Estimated by a model fitted to DFT

We ran estimated r2SCAN+rVV10 on ScAl$_{3}$(110) [Pm-3m]/TaIrTe$_{4}$(001) [Pmn2$_{1}$] and found that its work of separation is 0.9 J/m².

We ran estimated r2SCAN+rVV10 on F-43m CdTe(110) on P42/mnm MnF2(100) and found that its work of separation is 0.4 J/m².